ML-r2SCAN+rVV10 shifted to the HSE06 gap gives triclinic C16H18F4O4 (No. 2) a birefringence at 589 nm of 0.28.